# Estimates from a network trained on simulations for materials that may not exist (not first-principles results)

ML-r²SCAN+rVV10 predicts that I4/mmm In(110) on I-42d AgAlS2(110) has a shortest nearest-neighbour distance across the interface of 2.65 angstrom.
ML-r²SCAN+rVV10 gives α-ThSiO₄(100) with a hexagonal tungsten mononitride (0001) overlayer a shortest nearest-neighbour distance across the interface of 2.00 angstrom.